Estimates, from a fitted model

ML-estimated highest phonon frequency [cm⁻¹]
HoRu₂Ge₂ is 300
Cu<sub>2</sub>MnGeO<sub>4</sub> is 750
PbSnMn<sub>2</sub> is 200
Cs6MnO4 is 430
Lu<sub>2</sub>SiS<sub>5</sub> is 560
WYC<sub>2</sub> is 820
Mg<sub>0.994</sub>Cr<sub>1.61</sub>Al<sub>0.003</sub>O<sub>4.391</sub> is 800
Eu3AlPb3F24 is 650